Machine-learning estimates, not calculations

We ran ML-estimated r2SCAN+rVV10 on palmierite-type Ba3P2O8 (01-15) with a hexagonal Ru (10-10) overlayer (remark: this method failed a lab check: work of separation) and found that its separation work is 1.18 J/m².
We ran ML-estimated r2SCAN+rVV10 on the Cu3Au (111)/NiSi2 (111) (fluorite type) interface (remark: this method has passed no lab check, and failed one on pairs that react) and found that its ideal work of separation (W_sep) is 2.59 J/m².
When P63/mmc Mg(10-11) on P42/mnm GeO2(100) is calculated with ML-estimated r2SCAN+rVV10 (remark: this method failed a lab check: work of separation), the separation work is 1.92 J/m².
We ran ML-estimated r2SCAN+rVV10 on the Al (111)/ZnGa2O4 (001) (spinel type) interface (remark: this method failed a lab check: a work of adhesion's change between two substrates) and found that its ideal work of separation (W_sep) is 1.25 J/m².
When rhombohedral KNdTe2 (10-11) with an orthorhombic YSi (111) overlayer is calculated with ML-estimated r2SCAN+rVV10 (remark: this method failed a lab check: work of separation), the separation work is 0.61 J/m².
When tetragonal InBi (001) with an orthorhombic TiSi (110) overlayer is calculated with ML-estimated r2SCAN+rVV10, the separation work is 1.05 J/m².
When cubic AcH2 (110) with a tetragonal Ti5Te4 (100) overlayer is calculated with ML-estimated r2SCAN+rVV10, the separation work is 0.73 J/m².
When face-centered cubic Rh (100) with a monoclinic NbSb2 (10-1) overlayer is calculated with ML-estimated r2SCAN+rVV10, the separation work is 2.99 J/m².
We ran ML-estimated r2SCAN+rVV10 on α-Ti2Se (100) with a tetragonal TiAlN2 (001) [rock salt (100)] overlayer and found that its separation work is 2.21 J/m².
When B1 HoAs (100) with a CdI2-type PdTe2 (0001) overlayer is calculated with ML-estimated r2SCAN+rVV10, the separation work is 0.76 J/m².
When P21/c Co2Al9(001) on Fm-3m LiH(100) is calculated with ML-estimated r2SCAN+rVV10 (remark: this method failed a lab check: work of separation), the separation work is 1.18 J/m².
When I4/mmm ZrAl3(001) on Pm-3m YbIn(110) is calculated with ML-estimated r2SCAN+rVV10, the separation work is 2.12 J/m².
We ran ML-estimated r2SCAN+rVV10 on trigonal CaZn2As2 (10-11) with a tetragonal ZrAl3 (001) overlayer (remark: this method failed a lab check: work of separation) and found that its separation work is 1.26 J/m².
We ran ML-estimated r2SCAN+rVV10 on Cr(110) on Ca-ended CaSnO3(010) (orthorhombic perovskite structure) (remark: this method failed a lab check: a work of adhesion's change between two substrates) and found that its ideal work of separation (W_sep) is 1.46 J/m².
When Pm-3m ScPd3(111) on Cm ScAl3N4(010) [wurtzite (11-20)] is calculated with ML-estimated r2SCAN+rVV10 (remark: this method failed a lab check: work of separation), the separation work is 2.09 J/m².
We ran ML-estimated r2SCAN+rVV10 on the Ba (110)/SiO2 (100) (rutile structure) interface (remark: this method failed a lab check: a work of adhesion's change between two substrates) and found that its ideal work of separation (W_sep) is 0.99 J/m².
When tetragonal AgYTe2 (101) with an orthorhombic RuB2 (001) overlayer is calculated with ML-estimated r2SCAN+rVV10 (remark: this method failed a lab check: work of separation), the separation work is 1.82 J/m².
When rhombohedral perovskite PrAlO3 (01-12) with a tetragonal In2S3 (001) overlayer is calculated with ML-estimated r2SCAN+rVV10, the separation work is 1.14 J/m².
We ran ML-estimated r2SCAN+rVV10 on CaF2-type NiSi2 (110) with a cubic TmMg (110) overlayer and found that its separation work is 3.38 J/m².
We ran ML-estimated r2SCAN+rVV10 on C54 RuAl2 (101) with a tetragonal CuAl2 (110) overlayer (remark: this method failed a lab check: work of separation) and found that its separation work is 2.88 J/m².
We ran ML-estimated r2SCAN+rVV10 on tetragonal Tb2O2Te (103) with a 3C-Ag (100) overlayer (remark: this method failed a lab check: work of separation) and found that its separation work is 1.01 J/m².
We ran ML-estimated r2SCAN+rVV10 on orthorhombic Pt2Ge3 (100) with a B2 TbZn (110) overlayer and found that its separation work is 3.01 J/m².
When the NiAl (110)/Al-terminated LiAlO2 (101) (γ-LiAlO2 type) interface is calculated with ML-estimated r2SCAN+rVV10 (remark: this method failed a lab check: a work of adhesion's change between two substrates), the ideal work of separation (W_sep) is 1.79 J/m².
When P63/mmc Hf(10-11) on Pnma BiCuS2(001) is calculated with ML-estimated r2SCAN+rVV10 (remark: this method failed a lab check: work of separation), the separation work is 3.29 J/m².